1. a-SiO2/(Sc,Ga)Ox/a-HfO2 (Sc:Ga = 50:50 in the interlayer): ML-DFT (r2SCAN) (remark: a learned potential made the glass; this method failed a lab check; the HfO2 is largely crystalline) Vth shift -0.032 V